Estimates, from a fitted model

For each compound: ML-estimated incompressibility [GPa]; ML-estimated Debye temperature θ_D [K]
Co0.78Fe0.22O is 171, 473
Zn2Sn3MoO10 is 182, 461
La0.4Er1.6Sn2O7 (#227) is 199, 496
La0.98Ce0.02 is 26.6, 142
Nd2CN3 is 114, 345
As9P2S18 is 14.4, 199
SmI2 (P63/mmc) is 18.6, 129
Ta2Ru2La is 139, 218